Surrogate-model predictions

[ML-estimated r2SCAN+rVV10] cubic NbN(100) deposited on SrHBr(001) (remark: this method failed a lab check: work of separation): work of separation = 0.5 J/m²
[ML-estimated r2SCAN+rVV10] Cu(111)–MoB2(01−12) (rhombohedral MoB2 structure) interface (remark: this method has passed no lab check, and failed one on pairs that react): work of separation = 3.2 J/m²
[ML-estimated r2SCAN+rVV10] Ni(001)–MoO3(100) (molybdite structure) interface (remark: this method failed a lab check: a work of adhesion's change between two substrates): work of separation = 1.6 J/m²
[ML-estimated r2SCAN+rVV10] Pnma Ir3Si4(100) on P21/c Pd7Se2(001): work of separation = 3.7 J/m²
[ML-estimated r2SCAN+rVV10] Im-3m Fe(100) on Fm-3m Rh(100): work of separation = 4.8 J/m²
[ML-estimated r2SCAN+rVV10] Ir3Si4(100) deposited on ScAs(100): work of separation = 1.9 J/m²
[ML-estimated r2SCAN+rVV10] Nb3Pt(100) deposited on Hf5Te4(100): work of separation = 2 J/m²
[ML-estimated r2SCAN+rVV10] ZnGa2O4(111) deposited on Ag2SeO4(001): work of separation = 1.5 J/m²
[ML-estimated r2SCAN+rVV10] Cmmm Ta5B6(010) on Fm-3m LaTe(100): work of separation = 2.4 J/m²
[ML-estimated r2SCAN+rVV10] Pm-3m VTc(111) on Fd-3m YNi2(100): work of separation = 3.9 J/m²
[ML-estimated r2SCAN+rVV10] W(110)–TiAl-terminated Ti3AlN(001) (antiperovskite structure) interface (remark: this method has passed no lab check, and failed one on pairs that react): work of separation = 4.2 J/m²
[ML-estimated r2SCAN+rVV10] R-3c Ti2O3(01-12) on Fd-3m LaRh2(110): work of separation = 2.2 J/m²